A fitted model's guesses for possibly hypothetical materials

ML-HSE06 on a learned potential's paths predicts that V(O) migration in Ca2MnO4 (I41/acd) (ion charge: -2, path: the easiest) has an Em of 0.85 eV.